# Values estimated by a neural network for materials that may not exist (not calculations)

Calculations on Ba3Rh2O9 (space group P63/mmc) with ML-r²SCAN yield a hole mass of 5.3 m₀.
With ML-r²SCAN, we obtain for Nb$_3$AgO$_8$ (space group P$\bar{3}$m1) (at 300 kelvin) an isotopically pure κ$_{ph}$ of 1.77 W/m-K.
Calculations on the Al$_{0.5625}$Ga$_{0.4375}$As$_{0.25}$Sb$_{0.75}$/InAs heterojunction on GaSb(110) with ML-HSE06 + SOC (remark: this method failed a lab check) yield a conduction band offset (InAs relative to Al$_{0.5625}$Ga$_{0.4375}$As$_{0.25}$Sb$_{0.75}$) of -1.17 eV.
With ML-r²SCAN, we obtain for the (151) surface of Sn4Ir3O14 (space group Cmmm) a surface energy per unit area of 1.49 J/m^2.
With ML-r²SCAN+rVV10 with HSE06 band edges, we obtain for NiAl(110) bonded to MgF$_2$(110) an n-type SBH of 2.72 eV.
With ML-HSE06, we obtain for a sodium-on-oxygen antisite defect in sodium germanate (space group P3$_1$) (remark: further charges may be stable) an E(+1/0) - E$_{VBM}$ of 3.95 eV.
With ML-r²SCAN+rVV10, we obtain for amorphous Si53La38Mg9 oxide (remark: a learned potential made the glass) a mass density ρ$_m$ of 4.24 g/cm3.
Calculations on the (101) surface of GaCo$_2$Ta$_2$Sb (space group I$\bar{4}$2d) with ML-r²SCAN yield an ionisation energy of 4.32 eV.
Calculations on Na2TiSnO5 (space group C2/m) with ML-r²SCAN yield an electron effective mass m* of 1.48 m₀.
With ML-r²SCAN, we obtain for Ta6FeGa (space group I4/mmm) a plasma energy ħω_p of 3.45 eV.
Calculations on Ca2InGaS5 (space group Cmc21) (at 300 K) with ML-r²SCAN+rVV10 yield an isotopically pure κ$_{ph}$ of 1.58 W/m-K.
Calculations on K2TeCl6 (space group P4/mnc) with ML-r²SCAN+rVV10 yield an estimated bandgap of 2.75 eV.